Surrogate-model predictions

- tetragonal WSi2(001) on a hexagonal TaB2(10-12) substrate: ML-estimated r2SCAN+rVV10 interface separation energy 4.1 J/m2
- P63/mmc LiO(0001) on C2/c CaAl4O7(100): ML-estimated r2SCAN+rVV10 interface separation energy 1.17 J/m2